# Approximate values from a learned model for real and hypothetical materials (not first-principles results)

## GeN2Sr [I-42d, #122]
ML-HSE06 hybrid DFT results
predicted E_g: 3.89 eV

## C6H6AgLiN4 [P2_1/c, #14]
ML-HSE06 hybrid DFT results
predicted E_g: 4.87 eV

## Rb2PbSi3O9 [Fmmm]
ML-HSE06 hybrid DFT results
predicted E_g: 3.78 eV

## As2Fr3LaO8 [P-3m1, #164]
ML-HSE06 hybrid DFT results
predicted E_g: 5.57 eV